Estimates, from a fitted model

For each compound: ML-estimated E_g [eV]; ML-estimated melting point T_m [kelvins]; ML-estimated thermal conductivity λ [W/(cm K)]; ML-estimated average volume per atom [Å³/atom]; ML-estimated bulk modulus [GPa]
NaLaSO3 | 4.30 1300 0.0202 15.2 68
Al0.26In0.74P | 2.01 1400 0.120 24 75
CsYTiS4 | 1.78 1400 0.0088 27 30.6
Sn2S0.7Se0.3I2 | 1.62 710 0.00383 33 20.3
Ba1 Bi2 O4 | 3.00 1200 0.0163 19.1 26.2
Nd₀.₉₅Ce₀.₀₅TeCl | 1.56 1500 0.0111 27 61
Ge1 Te4 Tl2 Zn1 | 0.74 920 0.0053 30 22.9
Cu₂.₀₆Zn₁.₀₂Ge₀.₅₇Si₀.₄₁Se₃.₈O₀.₂ | 1.56 1200 0.0156 21 70
Rb2Sr3Li16Ir2O16 | 1.27 1300 0.0197 11.0 75
Ag₀.₇₅Na₀.₂₅GaS₂ | 2.63 1100 0.0082 21 54
KBC₁.₈Si₁.₂F₅ | 6.62 600 0.0229 15.4 16.5
BaCu₂Te₁.₂₅Se₀.₇₅ | 1.31 1400 0.0058 24 51
GaSiAgS4 (I-4) | 3.43 1100 0.0091 21 44.7
As₀.₉₂P₀.₀₈Te | 0.73 670 0.0091 27 38.3
B1 O6 Sm3 Te3 Zn3 | 2.43 1600 0.0187 19.0 68
CdEr2Te4 | 1.17 1500 0.0125 33 45.2